Estimates, from a fitted model

Columns: ML-estimated fusion temperature [K]; ML-estimated tensile modulus [GPa]; ML-estimated Debye temperature [kelvin]; ML-estimated volume per atom [Å^3]
RhBr3 730, 35.1, 160, 26
Si7Co3 (#229) 1500, 223, 600, 13.0
Er6Pt7 2100, 125, 220, 21
Li6BeMo3O13 1100, 71, 430, 12.4
POF3 300, 19.2, 240, 14.7
B5Na3Se9 710, 25.3, 180, 23
ScH3 1200, 142, 710, 7.7
KZnI3 630, 15.8, 120, 39
BiNO3 670, 44.7, 210, 14.3
CoGa2 (Fddd) 1000, 179, 400, 14.0
NiRuC2 1500, 280, 530, 9.4
Rb2Fe3Cl10 640, 19.7, 170, 27
Pr26In9Co8 970, 56, 180, 28
Li3NdI6 800, 23.4, 150, 33
AlGaCoSe4 1300, 61, 250, 23
RbYGe2I4Cl8 560, 15.6, 140, 34
Pr2TlBr9 760, 23.8, 140, 33
ErFe3GeSb4O12 1300, 90, 340, 14.3
Cu2Sn0.7Si0.3S3 1100, 75, 300, 19.4
ZrBr4 (I41/amd) 620, 16.6, 130, 33
Pr2P17 1200, 82, 360, 20
Ba4Bi6O13 1200, 57, 210, 18.7
K3LaCl6 940, 20.8, 190, 32
SBr4 310, 12.5, 120, 33